{"formula": "Fr3RbTe2O8", "sg": "P-3m1", "xc": "ML-r2SCAN", "effective hole mass parallel to the ab plane [mₑ]": 14.0}
{"formula": "Li7PTe2", "sg": "R-3", "xc": "ML-HSE06", "predicted smallest direct band-gap energy E_g,dir [eV]": 3.08}